Machine-learned estimates follow: all values approximate what the named method would give, and none is a calculation or measurement. Some random noise has been added.

Entry for an interface between Sc2Pt (relaxed from COD 2106085) and Si(111) containing Ge occupying one Si site (remark: an idealized interface): ML-r2SCAN interfacial dopant segregation energy = 0.03 eV.
If you need the energy of segregation (dopant at the optimal interface site minus dopant in the semiconductor) for Mo at an interstitial site at the interface between Gd and SiGe(110) (remark: an idealized interface), ML-r2SCAN gives -3.1 eV.
The ML-r2SCAN value of the segregation energy (dopant energy at the best interface site minus that inside the semiconductor) for the Lu3Si5/Ge(110) interface with interstitial Cl (remark: an idealized interface) is about -4.19 eV.
Here the interface segregation energy for Ni at an interstitial site at the interface of SrSi on Ge(001) (remark: an idealized interface) is given by ML-r2SCAN as -2.2 eV.
For the dopant segregation energy (positive if the dopant prefers the semiconductor interior to every interface site) for Se on the Ge sublattice at the plane of contact between Sc and Ge(110) (remark: an idealized interface), the ML-r2SCAN value is -3.5 eV.
The interface segregation energy for VSi2 (CrSi2 type) on Ge(111) with Sb on a host lattice site at the interface (remark: an idealized interface), according to ML-r2SCAN, is about -1.2 eV.
ML-r2SCAN puts the interfacial segregation energy (energy at the preferred interface site, taking the semiconductor interior as zero) for interstitial W where ZrGe2 meets Ge(110) (remark: an idealized interface) at about -2.33 eV.
Going by ML-r2SCAN, the energy of segregation (dopant at the optimal interface site minus dopant in the semiconductor) for substitutional P at the Nb3Ge (A15)/Ge(110) interface (remark: an idealized interface) should be -1.9 eV.
The entry for substitutional Mg on the Si site at the interface of Si(111) with an overlayer of Ag3Sb (remark: an idealized interface) records the ML-r2SCAN interface segregation energy as about -2.0 eV.
What does ML-r2SCAN give for the best-site segregation energy (interface minus semiconductor interior) of a single Mn interstitial in the interfacial region of Ir/Si(110) (remark: an idealized interface)? about -2.1 eV.
Density functional theory with ML-r2SCAN puts the interface segregation energy for an extra Co atom between lattice sites at the junction of Sn and Ge(001) (remark: an idealized interface) at -1.9 eV.
